A fitted model's guesses for known or invented materials (not simulated directly)

Q: What does ML-HSE06 give for CuAs$_{2}$Cl$_{12}$ (P$\bar{1}$)?
A: The ε$_{inf}$ is 3.30.

Q: What does ML-r2SCAN+rVV10 and HSE06 give for KTlSn2Br6 (R3)?
A: The ε$_{inf}$ is 4.30.

Q: What does ML-r2SCANh give for BeSiC (I4$_{1}$/acd)?
A: The ε$_{inf}$ is 8.3.

Task: estimate the ML-r2SCAN result for AlCdKF$_{6}$ (Pnma).
Answer: high-frequency dielectric constant ε$_{∞}$ (r2SCAN) 2.08

Task: estimate the ML-r2SCAN result for P$_{2}$TeO$_{7}$ (P$\bar{1}$).
Answer: high-frequency dielectric constant ε$_{∞}$ (r2SCAN) 3.12

Task: estimate the ML-r2SCAN+U and HSE06 result for LiVAl2O6 (C2/c).
Answer: ε$_{inf}$ 2.92

Q: What does ML-HSE06 give for MoNaRb$_{2}$F$_{6}$ (Fm$\bar{3}$m)?
A: The ε$_{inf}$ is 2.16.

Q: What does ML-HSE06 give for MgB$_{6}$ (Fddd)?
A: The ε$_{inf}$ is 8.01.

Task: estimate the ML-r2SCAN+U and HSE06 result for K2V(SeO4)2·2H2O (P-1).
Answer: ε$_{inf}$ 2.65

Task: estimate the ML-HSE06 result for Al$_{2}$BaSe$_{2}$S$_{2}$ (Cccm).
Answer: ε$_{inf}$ 4.35

Q: What does ML-HSE06 give for Cr$_{3}$RbO$_{8}$ (C2/m)?
A: The ε$_{inf}$ is 3.49.

Q: What does ML-r2SCAN give for ZnSnP$_{2}$ (zinc tin phosphide) (Pna2$_{1}$)?
A: The high-frequency dielectric constant ε$_{∞}$ (r2SCAN) is 10.3.

Task: estimate the ML-HSE06 result for LiRbO (Cmce).
Answer: ε$_{inf}$ 2.90

Q: What does ML-r2SCAN give for AgPN$_{2}$ (I$\bar{4}$2d)?
A: The ε$_{inf}$ is 5.62.

Task: estimate the ML-r2SCAN result for Na$_{6}$H$_{3}$BrCl$_{2}$O$_{3}$ (P2$_{1}$/m).
Answer: ε$_{inf}$ 2.35

Task: estimate the ML-HSE06 result for SrBa$_{3}$Ge$_{2}$O$_{6}$ (P$\bar{6}$2m).
Answer: ε$_{inf}$ 3.88

Task: estimate the ML-HSE06 result for CuFeS$_{2}$ (copper iron sulfide) (P$\bar{4}$m2).
Answer: ε$_{inf}$ 9.9

Task: estimate the ML-HSE06 result for Sr6CaMgSe8 (Pm).
Answer: ε$_{inf}$ 4.75

Q: What does ML-HSE06 give for Na2BaPtO4 (I-42m)?
A: The ε$_{inf}$ is 4.10.

Q: What does ML-r2SCAN give for NbPO$_{4}$ (Pnna)?
A: The high-frequency dielectric constant ε$_{∞}$ (r2SCAN) is 4.87.

Q: What does ML-HSE06 give for FeSO$_{4}$·H$_{2}$O (C2/c)?
A: The ε$_{inf}$ is 2.65.

Task: estimate the ML-HSE06 result for RbAu(IO3)4 (C2).
Answer: ε$_{inf}$ 3.63

Q: What does ML-HSE06 give for Nb$_{4}$FeCaO$_{12}$ (Cmmm)?
A: The ε$_{inf}$ is 5.40.

Task: estimate the ML-r2SCAN and r2SCAN+rVV10 result for Be$_{2}$Cd$_{2}$TeSe$_{3}$ (C2).
Answer: ε$_{inf}$ 6.50

Q: What does ML-r2SCAN give for Mg10TaSi3GeO20 (I4/mmm)?
A: The ε$_{inf}$ is 3.29.

Q: What does ML-PBEsol+U give for Nb$_{14}$MnLi$_{6}$Rb$_{3}$O$_{41}$ (Fm$\bar{3}$)?
A: The ε$_{inf}$ is 5.79.

Q: What does ML-r2SCAN give for InMn$_{2}$AgSe$_{4}$ (I$\bar{4}$)?
A: The high-frequency dielectric constant ε$_{∞}$ (r2SCAN) is 6.73.

Task: estimate the ML-r2SCAN result for SrBi2CaO5 (I4/mcm).
Answer: high-frequency dielectric constant ε$_{∞}$ (r2SCAN) 5.30

Q: What does ML-r2SCAN+U and HSE06 give for CaMnF6 (C2/m)?
A: The ε$_{inf}$ is 2.26.

Q: What does ML-r2SCAN give for Cs3Rb2Na3Li2O5 (P-4)?
A: The high-frequency dielectric constant ε$_{∞}$ (r2SCAN) is 3.29.

Task: estimate the ML-r2SCAN result for Nd2SmPa3O12 (P43212).
Answer: ε$_{inf}$ 4.91

Q: What does ML-HSE06, on the structure from r2SCAN+U give for Gd2GeO5 (P21/c)?
A: The ε$_{inf}$ is 3.63.